Estimates for ideal, clean interfaces

Within surrogate r2SCAN+rVV10, TmTl (111) grown on ZrRu (110) is found to have a separation work of 2.8 J/m^2.
ScAl₃ (100) grown on Ni₅Ge₃ (100) was studied in surrogate r2SCAN+rVV10, where its separation work equals 3.68 J/m^2.
Within surrogate r2SCAN+rVV10, P21/m In6S7(101) on P4/nmm NdOCl(001) is found to have a separation work of 0.33 J/m^2.
Fe₂B (101) grown on NiSi₂ (111) was studied in surrogate r2SCAN+rVV10, where its separation work equals 3.69 J/m^2.
Within surrogate r2SCAN+rVV10, Ir (111) grown on B₁₃C₂ (0001) is found to have a separation work of 5.6 J/m^2.
Within surrogate r2SCAN+rVV10, Pd₁₃Te₃ (100) grown on ScSe (100) is found to have a separation work of 2.35 J/m^2.
PbSe (110) grown on monoclinic Ga₂O₃ (100) was studied in surrogate r2SCAN+rVV10, where its separation work equals 0.45 J/m^2.
Within surrogate r2SCAN+rVV10, CaTi₂O₄ (010) grown on ZnSiN₂ (100) (remark: this method failed a lab check: work of separation) is found to have a separation work of 2.45 J/m^2.
NiGe (001) grown on MgGeAs₂ (110) was studied in surrogate r2SCAN+rVV10 (remark: this method failed a lab check: work of separation), where its separation work equals 1.24 J/m^2.
Pd₅B₂ (100) grown on ferroelectric orthorhombic HfO₂ (210) was studied in surrogate r2SCAN+rVV10 (remark: this method failed a lab check: work of separation), where its separation work equals 1.4 J/m^2.
Within surrogate r2SCAN+rVV10, Pnma Ni2Ge(100) on Fd-3m MgCu2(110) is found to have a separation work of 2.82 J/m^2.
FeCo (110) grown on YP (100) was studied in surrogate r2SCAN+rVV10, where its separation work equals 2.35 J/m^2.
Within surrogate r2SCAN+rVV10, CoAl (110) grown on YZn (110) is found to have a separation work of 3.06 J/m^2.
Within surrogate r2SCAN+rVV10, I41/amd Sn(110) on C2/c Ba2ZnO3(001) (remark: this method failed a lab check: work of separation) is found to have a separation work of 0.9 J/m^2.
Within surrogate r2SCAN+rVV10, CeO₂ (110) grown on GaSb (110) is found to have a separation work of 0.47 J/m^2.
Within surrogate r2SCAN+rVV10, Y₃Ge₅ (011) grown on PrHg (100) is found to have a separation work of 2.21 J/m^2.
Within surrogate r2SCAN+rVV10, ZnGa₂O₄ (100) grown on In₄Se₃ (010) is found to have a separation work of 0.89 J/m^2.
Nb₆C₅ (021) grown on MoP (10-10) was studied in surrogate r2SCAN+rVV10, where its separation work equals 2.62 J/m^2.
Ag (110) grown on YB₆ (110) was studied in surrogate r2SCAN+rVV10, where its separation work equals 2.16 J/m^2.
Fm-3m LiF(100) on F-43m CuI(100) was studied in surrogate r2SCAN+rVV10, where its separation work equals 0.18 J/m^2.
P63/mmc Hf3Al3C5(0001) on R-3m NaHF2(01-12) was studied in surrogate r2SCAN+rVV10 (remark: this method failed a lab check: work of separation), where its separation work equals 1.08 J/m^2.
YIr₂ (100) grown on AuSn (0001) was studied in surrogate r2SCAN+rVV10, where its separation work equals 3.29 J/m^2.
Within surrogate r2SCAN+rVV10, Fe₃Al₂Si₄ (001) grown on Pt₂Ge₃ (100) is found to have a separation work of 3.48 J/m^2.
Within surrogate r2SCAN+rVV10, NiSi₂ (110) grown on TiO₂ (110) (P4₂/mnm) (remark: this method failed a lab check: work of separation) is found to have a separation work of 0.77 J/m^2.
YZn (110) grown on Sc₂S₃ (001) was studied in surrogate r2SCAN+rVV10 (remark: this method failed a lab check: work of separation), where its separation work equals 1.86 J/m^2.
Within surrogate r2SCAN+rVV10, Hf₂Si (001) grown on CrB (010) is found to have a separation work of 5.85 J/m^2.
Within surrogate r2SCAN+rVV10, RuP₂ (101) grown on LaLuO₃ (100) is found to have a separation work of 1.35 J/m^2.
Within surrogate r2SCAN+rVV10, LaSn₃ (110) grown on Ni₂Si (100) is found to have a separation work of 2.55 J/m^2.
Within surrogate r2SCAN+rVV10, ZrN (100) grown on Sc₂C (10-10) is found to have a separation work of 2.79 J/m^2.
Within surrogate r2SCAN+rVV10, La₂O₂Se (01-11) grown on Sr₂Ge (001) is found to have a separation work of 0.68 J/m^2.
F-43m CdS(110) on R-3m RbLuO2(0001) was studied in surrogate r2SCAN+rVV10, where its separation work equals 0.36 J/m^2.
Within surrogate r2SCAN+rVV10, PtS (110) grown on MgO (100) is found to have a separation work of 0.64 J/m^2.